A fitted model's guesses for known or invented materials.

- Cs2NaRhF6(1 1 0) surface (Fm-3m): ML-r2SCAN VBM depth below vacuum 5.39 eV
- Sr9La6Ga5Ge15 (Amm2), Ge–Sr exchange defect, charge: 0: ML-r2SCAN E_f (close antisite pair) 2.74 eV
- KZnPO4·H2O (Pmn21), (210) surface, from the bulk band edges: ML-r2SCAN VBM depth below vacuum 6.80 eV
- Ta2C(10-14) surface (P63/mmc): ML-r2SCAN WF 4.24 eV